Estimates for ideal, clean interfaces

crystal  theory  remark  interfacial work of separation [J/m^2]
P63/mmc Nb2GaC(0001) on I-42d CdGeAs2(110)  ML-estimated r²SCAN+rVV10  this method failed a lab check: work of separation  3.09
Be(0001) on V2C(111) (ζ-Fe2N structure)  ML-estimated r²SCAN+rVV10  this method has passed no lab check, and failed one on pairs that react  3.35
TaSb₂(101̄)/InI(010)  ML-estimated r²SCAN+rVV10  this method failed a lab check: work of separation  0.46
Pt₂Si(112)/Os(101̄0)  ML-estimated r²SCAN+rVV10  -  4.1
Sn(101)/monoclinic ZrO₂(110)  ML-estimated r²SCAN+rVV10  this method failed a lab check: work of separation  0.71
P63/mmc Zr(0001) on Pm-3m HoTl(100)  ML-estimated r²SCAN+rVV10  -  2.91
NaMgF₃(010)/BeAl₂O₄(101)  ML-estimated r²SCAN+rVV10  -  1.9
ScGe₂(021)/LaRu₂(110)  ML-estimated r²SCAN+rVV10  -  3.45
Hf(0001)/ZnPtF₆(011̄2)  ML-estimated r²SCAN+rVV10  this method failed a lab check: work of separation  6.58
P-3m1 PtSe2(0001) on R-3 ZnPdF6(0001)  ML-estimated r²SCAN+rVV10  this method failed a lab check: work of separation  0.48
LaCuO₂(011̄2)/ZnTe(100)  ML-estimated r²SCAN+rVV10  -  0.8
Pm-3m YbIn(110) on P-6m2 MoP(10-11)  ML-estimated r²SCAN+rVV10  -  2.78
YH₂(111)/HgPo(100)  ML-estimated r²SCAN+rVV10  -  1.83
WC(101̄0)/BeTe(100)  ML-estimated r²SCAN+rVV10  this method failed a lab check: work of separation  1.5
Mo(110)/K₂PtS₂(001)  ML-estimated r²SCAN+rVV10  this method failed a lab check: work of separation  0.38
Fd-3m ZrW2(110) on R-3m HgIn(11-20)  ML-estimated r²SCAN+rVV10  -  3.22